Machine-learning estimates, not calculations

{"formula": "rhombohedral BaTiO₃(112̄0) on a trigonal GeO₂(101̄0) substrate", "xc": "ML-estimated r2SCAN+rVV10", "work of separation [J/m²]": 2.3}
{"formula": "W(110)/wurtzite-structured GaN(101̄0) stack", "xc": "ML-estimated r2SCAN+rVV10", "remark": "this method failed its lab check", "work of separation [J/m²]": 3.4}
{"formula": "cubic C(100) on a cubic ZnS(110) substrate", "xc": "ML-estimated r2SCAN+rVV10", "work of separation [J/m²]": 2.5}
{"formula": "Pt(100) on a Ba₃P₂O₈(0001) substrate", "xc": "ML-estimated r2SCAN+rVV10", "remark": "this method failed a lab check: work of separation", "work of separation [J/m²]": 0.5}
{"formula": "Fm-3m ErAs(100) on Fm-3m CaO(100)", "xc": "ML-estimated r2SCAN+rVV10", "remark": "this method failed a lab check: work of separation", "work of separation [J/m²]": 0.6}
{"formula": "I4/mmm WSi2(110) on Pbcm CaNb2O4(010)", "xc": "ML-estimated r2SCAN+rVV10", "remark": "this method failed a lab check: work of separation", "work of separation [J/m²]": 1.4}
{"formula": "LiZnN(110) on a HfO₂(001) [Pbca] substrate", "xc": "ML-estimated r2SCAN+rVV10", "work of separation [J/m²]": 1.7}
{"formula": "ilmenite-type CaSnO₃(101̄4) on a KLaO₂(101̄4) substrate", "xc": "ML-estimated r2SCAN+rVV10", "work of separation [J/m²]": 0.8}
{"formula": "Pnnm RuAs2(001) on Fm-3m Rb2Te(111)", "xc": "ML-estimated r2SCAN+rVV10", "work of separation [J/m²]": 0.6}
{"formula": "Cd(0001)/Co2Si-structured Ni₂Si(100) stack", "xc": "ML-estimated r2SCAN+rVV10", "remark": "this method has passed no lab check, and failed one on pairs that react", "work of separation [J/m²]": 2}
{"formula": "Se(101̄0) on a Mg₄Nb₂O₉(0001) substrate", "xc": "ML-estimated r2SCAN+rVV10", "work of separation [J/m²]": 0.5}
{"formula": "R-3m Pt2Te3(0001) on R-3m Th3N4(01-15)", "xc": "ML-estimated r2SCAN+rVV10", "remark": "this method failed a lab check: work of separation", "work of separation [J/m²]": 0.7}
{"formula": "Nb(110) on YAlO3(100) (orthorhombic perovskite structure)", "xc": "ML-estimated r2SCAN+rVV10", "remark": "this method failed a lab check: a work of adhesion's change between two substrates", "work of separation [J/m²]": 1.9}
{"formula": "P6/mmm LaZn5(0001) on Fm-3m ZrB12(111)", "xc": "ML-estimated r2SCAN+rVV10", "work of separation [J/m²]": 4.1}
{"formula": "ZnAl₂Te₄(100) on an InN(112̄0) substrate", "xc": "ML-estimated r2SCAN+rVV10", "work of separation [J/m²]": 0.5}
{"formula": "P42/nmc Nb4O5(100) on Fm-3m PbS(110)", "xc": "ML-estimated r2SCAN+rVV10", "remark": "this method failed a lab check: work of separation", "work of separation [J/m²]": 1.9}